Predictions of a model fitted to DFT for real and hypothetical materials (not calculations).

Mg2Rh2Ir in P4/mbm; ML-r2SCAN; imaginary part of the interband dielectric function at 5 eV: 6.0
Zr2CuSi3 in Pmn2_1; ML-r2SCAN; N(EF): 0.33 per eV per atom